{"formula": "Th3Au4Hf2Ge", "sg": "P-4m2", "xc": "ML-r2SCAN", "shear modulus μ [GPa]": 30.0}
{"formula": "HgPbSrO2Br2", "sg": "Cm", "xc": "ML-r²SCAN+rVV10", "hole effective mass mh* [m_e]": 1.98}
{"formula": "FeMn2O3 (0 2 1)", "sg": "P2", "xc": "ML-r²SCAN+U", "surface energy σ [J/m²]": 0.93}
{"formula": "CsRbLa3F13", "sg": "F-43m", "case": "(111) surface, from the bulk band edges", "xc": "ML-HSE06", "ionisation energy [eV]": 9.19}
{"formula": "magnesium orthosilicate (Mg2SiO4)", "sg": "P4_122", "xc": "ML-HSE06", "remark": "without LO-TO splitting", "highest-frequency Γ mode without LO–TO splitting [1/cm]": 856}
{"formula": "Ag2KF9", "sg": "P4/n", "xc": "ML-r2SCAN", "shear modulus μ [GPa]": 13.8}
{"formula": "AlP/Ga0.9375Al0.0625As interface, (001) orientation, at the in-plane lattice constant of GaAs", "xc": "ML-HSE06 + spin-orbit coupling", "remark": "this method failed a lab check", "valence band offset (AlP relative to Al0.0625Ga0.9375As) [eV]": -0.89}
{"formula": "SiAsSe3", "sg": "R-3", "xc": "ML-r²SCAN+rVV10", "hole effective mass mh* [m_e]": 0.80}
{"formula": "Mo3Cu2Li3Rb5Cl24", "sg": "P-3m1", "xc": "ML-r²SCAN+U+rVV10", "hole effective mass mh* [m_e]": 4.4}
{"formula": "InWZr2", "sg": "P4/mmm", "case": "neutral vacancy on the W sublattice, W-rich growth conditions", "xc": "ML-r2SCAN", "formation energy [eV]": 1.91}
{"formula": "P63/mmc Zr(0001) on P63/mmc Zr(10-10)", "xc": "ML-r²SCAN+rVV10", "remark": "this method failed a lab check", "interface separation energy [J/m²]": 3.69}
{"formula": "copper germanate (CuGeO3)", "sg": "P-1", "xc": "ML-r2SCAN", "remark": "without LO-TO splitting", "highest-frequency Γ mode without LO–TO splitting [1/cm]": 803}
{"formula": "La2Br5Cl", "sg": "Pm", "xc": "ML-r²SCAN+rVV10", "remark": "without LO-TO splitting", "highest-frequency Γ mode without LO–TO splitting [1/cm]": 209}
{"formula": "PrMg2 (111) (Fd-3m)/MoTe2 (0001) (P6_3/mmc)", "xc": "ML-r²SCAN+rVV10 with HSE06 band edges", "remark": "this method failed a lab check; 4f levels left out", "electron injection barrier [eV]": 0.32}
{"formula": "BaGeB2Te6", "sg": "P1", "xc": "ML-r2SCAN", "total (electronic + ionic) dielectric constant": 15.0}
{"formula": "In2Ru2Sn", "sg": "I4/mmm", "xc": "ML-r2SCAN", "E_form [eV/atom]": -0.02}
{"formula": "KSb0.5Nb0.5O3/PbHfO3 interface, (001) orientation, at the in-plane lattice constant of KTa0.25Nb0.75O3", "xc": "an ML model of a dielectric-dependent hybrid + spin-orbit coupling", "remark": "this method failed a lab check", "conduction band offset (PbHfO3 relative to KNb0.5Sb0.5O3) [eV]": -0.29}
{"formula": "Ga3YN4", "sg": "Cm", "case": "B substitutional on Ga", "xc": "an ML model of the study of a defect (r²SCAN, against HSE06's band edges)", "remark": "further charges may be stable", "formation energy of the defect with the Fermi level at mid-gap, under growth conditions that favour it [eV]": 1.08}
{"formula": "AlAs (110) with a Ta2AlC overlayer", "xc": "ML-r2SCAN", "interface energy per unit area [J/m²]": 1.05}
{"formula": "CdZr2SrO6", "sg": "R3c", "xc": "ML-r2SCAN", "bulk modulus B0 [GPa]": 161}
{"formula": "1L-GeS/VS2", "xc": "ML-r²SCAN+rVV10 with HSE06 band edges", "remark": "this method failed a lab check", "electron injection barrier [eV]": 2.09}
{"formula": "CuAl2 (110) (I4/mcm)/NaBr (100) (Fm-3m)", "xc": "ML-r²SCAN+rVV10 with HSE06 band edges", "remark": "this method failed a lab check", "electron injection barrier [eV]": 2.21}
{"formula": "MoBiO4Br", "sg": "C2/m", "xc": "ML-r2SCAN", "remark": "without LO-TO splitting", "highest-frequency Γ mode without LO–TO splitting [1/cm]": 939}
{"formula": "La3MnSe6", "sg": "R3", "xc": "ML-HSE06", "predicted band gap [eV]": 0.00}